Surrogate-model predictions

surrogate r2SCAN+rVV10 gives a film of Pm-3m TbMg (110) on Fm-3m titanium nitride (100) an interface separation energy of 1.88 J/m².